Surrogate-model predictions

| formula | method | remark | work of separation [J/m²] |
|---|---|---|---|
| CoPt(101) deposited on SrSn(010) | ML-predicted r²SCAN+rVV10 | - | 1.79 |
| P-62m CaAgAs(10-10) on P-3m1 Mg3Nb6O11(11-20) | ML-predicted r²SCAN+rVV10 | - | 1.6 |
| Mo3Si(100) deposited on Ba2MgWO6(110) | ML-predicted r²SCAN+rVV10 | this method failed a lab check: work of separation | 1.38 |
| MnPt(110) deposited on Mo3Si(110) | ML-predicted r²SCAN+rVV10 | - | 4.14 |
| RuAl(110)/NaTaO3(001) interface | ML-predicted r²SCAN+rVV10 | this method failed a lab check: a work of adhesion's change between two substrates | 1.41 |
| PtSe2(0001) deposited on InGaN2(110) [wurtzite (10-10)] | ML-predicted r²SCAN+rVV10 | this method failed a lab check: work of separation | 0.59 |
| YB12(111) deposited on MnO2(101) | ML-predicted r²SCAN+rVV10 | this method failed a lab check: work of separation | 3.5 |
| P63mc Ru7B3(10-10) on R-3m RbHoO2(10-14) | ML-predicted r²SCAN+rVV10 | this method failed a lab check: work of separation | 1.59 |
| CoAl2O4(100) deposited on Ag2ZnSnS4(001) | ML-predicted r²SCAN+rVV10 | - | 1.27 |
| WN(0001) deposited on Mo(110) | ML-predicted r²SCAN+rVV10 | - | 7.01 |
| CoAl(110)/B-terminated VB2(0001) interface | ML-predicted r²SCAN+rVV10 | this method has passed no lab check, and failed one on pairs that react | 4.07 |
| Sc(0001)/MoO2(010) interface | ML-predicted r²SCAN+rVV10 | this method has passed no lab check, and failed one on pairs that react | 4.09 |
| HfMo2(111) deposited on KLaTe2(0001) | ML-predicted r²SCAN+rVV10 | this method failed a lab check: work of separation | 0.44 |
| P63/mcm Sc5Ge3(10-10) on P6/mmm YSi2(10-10) | ML-predicted r²SCAN+rVV10 | - | 2.48 |
| P213 PdGa(111) on P63/mmc Mg(10-10) | ML-predicted r²SCAN+rVV10 | - | 2.5 |
| NiAl(110)/rutile-structured TiO2(100) interface | ML-predicted r²SCAN+rVV10 | this method failed a lab check: a work of adhesion's change between two substrates | 0.75 |
| YH2(111) deposited on Sr3SnO(100) | ML-predicted r²SCAN+rVV10 | - | 1.04 |
| Fm-3m HgPo(100) on Cmcm V2B3(111) | ML-predicted r²SCAN+rVV10 | - | 1.61 |
| RuO2(101) deposited on ZrW2(110) | ML-predicted r²SCAN+rVV10 | - | 5.04 |
| P6/mmm ZrB2(0001) on Pm-3m ScPd3(100) | ML-predicted r²SCAN+rVV10 | - | 4.82 |
| CoAl(110) on PtCoO2(01−12) (delafossite structure) | ML-predicted r²SCAN+rVV10 | this method has passed no lab check, and failed one on pairs that react | 2.89 |
| P6/mmm ThNi2(0001) on P63/mmc MoTe2(0001) | ML-predicted r²SCAN+rVV10 | this method failed a lab check: work of separation | 1.42 |
| TiRu(110) deposited on Na(110) | ML-predicted r²SCAN+rVV10 | - | 1.45 |
| Rb2P3(111) deposited on Bi4O7(010) | ML-predicted r²SCAN+rVV10 | - | 1.01 |